Note: every value here is a machine-learned estimate of the named method's result; none was calculated or measured. Some random noise has been added.

The entry for one boron atom in place of a host Si atom at the junction of Hf3Ge2 and Si(001) (remark: an idealized interface) records the ML-predicted r²SCAN segregation energy (minimum dopant energy over interface sites minus its energy within the semiconductor) as -1.6 eV.
Applied to an extra palladium atom between lattice sites sitting between the amorphous Zr0.9Y0.1O1.95 film and the Si(001) surface (remark: an idealized interface; a learned potential made the glass), ML-predicted r²SCAN gives the segregation energy per atom (most stable interface position minus a position inside the semiconductor) as about -0.39 eV.
The ML-predicted r²SCAN functional places the interface segregation energy (referenced to the dopant inside the semiconductor, negative if the best interface site attracts it) for tin substituting for Si at an interface site in the amorphous Ga0.7La0.3O1.5/Si(001) stack (remark: an idealized interface; a learned potential made the glass) at -0.19 eV.
If you need the dopant segregation energy (best interface site relative to the semiconductor interior, negative if the interface is preferred) for substitutional germanium at the HfN/Si(111) interface (remark: an idealized interface), ML-predicted r²SCAN gives -0.43 eV.
Estimated solute segregation energy (energy with the dopant at its preferred interface site less that with it in the semiconductor) for a single tungsten interstitial at the interface between Sc5Si3 and Si(111) (remark: an idealized interface) (ML-predicted r²SCAN): about -3.1 eV.
The short answer is that the ML-predicted r²SCAN interfacial segregation energy for fluorine at an interstitial site at the interface that Si(001) forms with LaGe (relaxed from COD 7222537) (remark: an idealized interface) is -3.99 eV.
Question: For the Ta5Si3/Si(111) interface with the gallium-on-Si substitution (remark: an idealized interface), what is the segregation energy (best interface site versus semiconductor bulk, negative values favour pile-up) in ML-predicted r²SCAN? Answer: -0.87 eV.
Property: segregation energy (best interface site versus semiconductor bulk, negative values favour pile-up); system: silver at an interstitial site in the interfacial region of Au2Ga/Si(110) (remark: an idealized interface); ML-predicted r²SCAN value: about -2.0 eV.
